At the ML-DFT-HSE06 level, orthorhombic KLiMgP<sub>2</sub>O<sub>7</sub> (space group No. 20) shows a predicted band gap E<sub>g</sub> of 7.0 eV.
According to ML-GW (G₀W₀@r2SCAN), rhombohedral calcium magnesium selenide (CaMgSe<sub>2</sub>) (space group No. 166) has a predicted band gap E<sub>g</sub> of 4.1 eV.
At the ML-DFT-HSE06 level, Ba3EuZn3Sb5 (space group Cm) shows a predicted band gap E<sub>g</sub> of 0.0 eV.
At the ML-DD-RSH-CAM level, orthorhombic LiH<sub>2</sub>PO<sub>4</sub> (space group No. 33) shows a predicted band gap E<sub>g</sub> of 11.0 eV.
At the ML-DFT-HSE06 level, rhombohedral NaSn<sub>4</sub>SbP<sub>2</sub> (space group No. 166) shows a predicted band gap E<sub>g</sub> of 0.0 eV.
According to ML-DFT-HSE06, YSc2AgO (space group P4/mmm) has a predicted band gap E<sub>g</sub> of 0.0 eV.
At the ML-DFT-HSE06 level, tetragonal gadolinium silver oxide (GdAg<sub>2</sub>O<sub>4</sub>) (space group No. 123) shows a predicted band gap E<sub>g</sub> of 0.0 eV.
According to ML-DFT-HSE06, monoclinic Sr<sub>2</sub>PmTlB<sub>2</sub>O<sub>8</sub> (space group No. 6) (remark: 4f levels left out) has a predicted band gap E<sub>g</sub> of 3.1 eV.
According to ML-HSEsol, triclinic calcium mercury zinc phosphide (Ca<sub>16</sub>HgZn<sub>7</sub>P<sub>16</sub>) (space group No. 1) has a predicted band gap E<sub>g</sub> of 1.5 eV.
According to ML-DFT-HSE06, hexagonal RbAs<sub>4</sub>O<sub>6</sub>Br (space group No. 191) has a predicted band gap E<sub>g</sub> of 4.4 eV.
At the ML-DFT-HSE06 level, rhombohedral Pd<sub>3</sub>Te<sub>2</sub>Se<sub>6</sub> (space group No. 148) shows a predicted band gap E<sub>g</sub> of 0.0 eV.
According to ML-DFT-HSE06, monoclinic barium yttrium aluminum sulfide (BaYAlS<sub>4</sub>) (space group No. 11) has a predicted band gap E<sub>g</sub> of 2.7 eV.
According to ML-DFT-HSE06, orthorhombic YFe(CN)<sub>6</sub>·4H<sub>2</sub>O (space group No. 63) has a predicted band gap E<sub>g</sub> of 2.8 eV.
According to ML-DFT-HSE06, NiTiAsC6 (space group P42nm) has a predicted band gap E<sub>g</sub> of 0.0 eV.
According to ML-DFT-HSE06, YAl2O4I (space group P4/mmm) has a predicted band gap E<sub>g</sub> of 3.6 eV.
According to ML-DFT-HSE06, trigonal Ba<sub>3</sub>Ca<sub>3</sub>Au<sub>2</sub>N<sub>2</sub>OF (space group No. 156) has a predicted band gap E<sub>g</sub> of 0.0 eV.
At the ML-GW (G₀W₀@r2SCAN) level, monoclinic In<sub>2</sub>(TeS<sub>3</sub>)<sub>2</sub>(TeS<sub>4</sub>) (space group No. 15) shows a predicted band gap E<sub>g</sub> of 2.2 eV.
According to ML-DD-r2SCANH, Be2CON2 (space group P63cm) has a predicted band gap E<sub>g</sub> of 5.8 eV.
At the ML-DFT-HSE06 level, Ca4Hf6MnMo2S20 (space group P21) shows a predicted band gap E<sub>g</sub> of 1.7 eV.
At the ML-DFT-HSE06 level, monoclinic La<sub>6</sub>ScRuRhCl<sub>17</sub> (space group No. 12) shows a predicted band gap E<sub>g</sub> of 1.1 eV.
At the ML-HSE06+D3 level, GeBrF (space group Pnma) shows a predicted band gap E<sub>g</sub> of 4.1 eV.
According to ML-DFT-HSE06, triclinic Ba<sub>7</sub>SrZr<sub>8</sub>Ag<sub>8</sub>F<sub>56</sub> (space group No. 2) has a predicted band gap E<sub>g</sub> of 5.1 eV.
At the ML-DFT-HSE06 level, Li2CaSiSe4 (space group Pnma) shows a predicted band gap E<sub>g</sub> of 3.3 eV.
According to ML-DFT-HSE06, triclinic Cs<sub>2</sub>Fe<sub>2</sub>ZrMo<sub>6</sub>O<sub>24</sub> (space group No. 2) has a predicted band gap E<sub>g</sub> of 3.9 eV.
According to ML-DFT-HSE06, triclinic yttrium scandium chromium oxide (Y<sub>8</sub>Sc<sub>7</sub>CrO<sub>24</sub>) (space group No. 2) has a predicted band gap E<sub>g</sub> of 5.0 eV.
At the ML-DFT-HSE06 level, orthorhombic hafnium niobium nitride (Hf<sub>2</sub>NbN<sub>3</sub>) (space group No. 63) shows a predicted band gap E<sub>g</sub> of 0.0 eV.
According to ML-DFT-HSE06, C6H8ClNO (space group P-1) has a predicted band gap E<sub>g</sub> of 4.2 eV.
According to ML-DFT-HSE06, Y17Ta6Ag18Sn4N2 (space group C2/m) has a predicted band gap E<sub>g</sub> of 0.0 eV.
At the ML-DFT-HSE06 level, orthorhombic Ba<sub>4</sub>Mg<sub>2</sub>Zn<sub>7</sub>Ga<sub>2</sub>Pd (space group No. 35) shows a predicted band gap E<sub>g</sub> of 0.0 eV.
At the ML-DFT-HSE06 level, the francium strontium cadmium telluride Fr4SrCdTe4 (space group I222) shows a predicted band gap E<sub>g</sub> of 2.6 eV.
According to ML-DFT-HSE06, CuMoO3 (space group Pbam) has a predicted band gap E<sub>g</sub> of 0.2 eV.
According to ML-DFT-HSE06, Ba4MnSn3O12 (space group Im-3m) has a predicted band gap E<sub>g</sub> of 2.7 eV.